Estimates from a network trained on simulations.

When a neutral missing Ag atom in Mg<sub>6</sub>Ag<sub>3</sub>Cd (No. 11) (Ag-rich regime) is calculated with ML-r²SCAN, the unrelaxed defect formation energy is 0.82 eV.
We ran ML-r²SCAN on a neutral missing La atom in LaIr<sub>2</sub>P<sub>2</sub> (No. 139) (La-rich regime) and found that its unrelaxed defect formation energy is 4.12 eV.
When a neutral missing Pd atom in CaPd<sub>2</sub>Au<sub>3</sub> (No. 65) (Pd-rich regime) is calculated with ML-r²SCAN, the unrelaxed defect formation energy is 1.07 eV.
When a neutral missing Te atom in Hf<sub>3</sub>C<sub>2</sub>Te (No. 194) (Te-rich regime) is calculated with ML-r²SCAN, the unrelaxed defect formation energy is 2.98 eV.
When a neutral N vacancy in LaPtAlN (P4/nmm) (N-rich) is calculated with ML-r²SCAN, the unrelaxed defect formation energy is 3.35 eV.
When a neutral missing Mn atom in MnSn<sub>7</sub> (No. 225) (Mn-rich regime) is calculated with ML-r²SCAN, the unrelaxed defect formation energy is 0.64 eV.
When a neutral missing Ni atom in shandite-type Ni<sub>3</sub>In<sub>2</sub>Se<sub>2</sub> (Ni-rich regime) is calculated with ML-r²SCAN, the unrelaxed defect formation energy is 0.66 eV.
When a neutral Cd vacancy in Pt4HgCdB2 (I-42m) (Cd-rich) is calculated with ML-r²SCAN, the unrelaxed defect formation energy is 1.69 eV.
We ran ML-r²SCAN on a neutral missing In atom in InIr<sub>4</sub>Ru (No. 216) (In-rich regime) and found that its unrelaxed defect formation energy is 2.69 eV.
When a neutral missing Ga atom in ordered In<sub>0.875</sub>Ga<sub>0.125</sub>P (No. 216) (Ga-rich regime) is calculated with ML-r²SCAN+rVV10, the unrelaxed defect formation energy is 4.98 eV.
We ran ML-r²SCAN on a neutral missing B atom in Y<sub>3</sub>B<sub>4</sub> (No. 71) (B-rich regime) and found that its unrelaxed defect formation energy is 2.57 eV.
We ran ML-r²SCAN on a neutral missing Sb atom in CaCu<sub>2</sub>Sb<sub>2</sub> (No. 139) (Sb-rich regime) and found that its unrelaxed defect formation energy is 0.91 eV.
We ran ML-r²SCAN on a neutral missing Ba atom in Ba<sub>2</sub>CaBi<sub>6</sub>O<sub>12</sub> (No. 148) (Ba-rich regime) and found that its unrelaxed defect formation energy is 9.4 eV.
When a neutral missing Hf atom in YHf<sub>3</sub>N<sub>2</sub> (No. 194) (Hf-rich regime) is calculated with ML-r²SCAN, the unrelaxed defect formation energy is 3.73 eV.
When a neutral missing Ca atom in CaScIrO<sub>6</sub> (No. 163) (Ca-rich regime) is calculated with ML-r²SCAN, the unrelaxed defect formation energy is 10.8 eV.
We ran ML-r²SCAN on a neutral missing Rh atom in PtCrRhO<sub>6</sub> (No. 163) (Rh-rich regime) and found that its unrelaxed defect formation energy is 6.4 eV.
When a neutral missing N atom in Zn<sub>3</sub>InNS<sub>3</sub> (No. 160) (N-rich regime) is calculated with ML-r²SCAN+rVV10, the unrelaxed defect formation energy is 2.18 eV.
We ran ML-r²SCAN on a neutral missing Ag atom in YAg<sub>2</sub> (No. 227) (Ag-rich regime) and found that its unrelaxed defect formation energy is 1.32 eV.
We ran ML-r²SCAN+rVV10 on a neutral missing Rb atom in ordered Cs<sub>0.5</sub>Rb<sub>3.5</sub>As<sub>2</sub>PdSe<sub>8</sub> (No. 8) (Rb-rich regime) and found that its unrelaxed defect formation energy is 3.79 eV.
When a neutral K vacancy in RbKS (Pnma) (K-rich) is calculated with ML-r²SCAN+rVV10, the unrelaxed defect formation energy is 3.24 eV.
When a neutral missing Ca atom in Ca<sub>2</sub>Mo<sub>3</sub>As<sub>3</sub> (No. 187) (Ca-rich regime) is calculated with ML-r²SCAN, the unrelaxed defect formation energy is 2.81 eV.
We ran ML-r²SCAN on a neutral missing O atom in BaNiP<sub>2</sub>O<sub>7</sub> (No. 2) (O-rich regime) and found that its unrelaxed defect formation energy is 5.3 eV.
We ran ML-r²SCAN+rVV10 on a neutral missing Se atom in Ca<sub>2</sub>Ge<sub>2</sub>Se<sub>6</sub> (No. 14) (Se-rich regime) and found that its unrelaxed defect formation energy is 1.98 eV.
We ran ML-r²SCAN on a neutral O vacancy in Sr4Ir3O10 (Cmce) (O-rich) and found that its unrelaxed defect formation energy is 3.71 eV.
When a neutral missing vanadium atom in V<sub>7</sub>N (No. 215) (V-rich regime) is calculated with ML-r²SCAN, the unrelaxed defect formation energy is 3.19 eV.
When a neutral S vacancy in Ga2InPS4 (I-4) (S-rich) is calculated with ML-r²SCAN, the unrelaxed defect formation energy is 2.97 eV.
We ran ML-r²SCAN on a neutral missing Sc atom in Ti<sub>3</sub>ScN (No. 221) (Sc-rich regime) and found that its unrelaxed defect formation energy is 2.93 eV.
We ran ML-r²SCAN on a neutral missing Ge atom in Pt<sub>2</sub>Ge<sub>3</sub> (No. 11) (Ge-rich regime) and found that its unrelaxed defect formation energy is 1.53 eV.
When a neutral missing O atom in Zn<sub>4</sub>FeGaO<sub>7</sub> (No. 194) (O-rich regime) is calculated with ML-r²SCAN, the unrelaxed defect formation energy is 4.56 eV.
We ran ML-r²SCAN on a neutral O vacancy in Sr2GeO4 (P21/c) (O-rich) and found that its unrelaxed defect formation energy is 4.56 eV.
We ran ML-r²SCAN on a neutral N vacancy in La3NbN4 (Pm-3m) (N-rich) and found that its unrelaxed defect formation energy is 3.12 eV.
When a neutral N vacancy in Ba5Sr10N6O3 (I4mm) (N-rich) is calculated with ML-r²SCAN, the unrelaxed defect formation energy is 2.68 eV.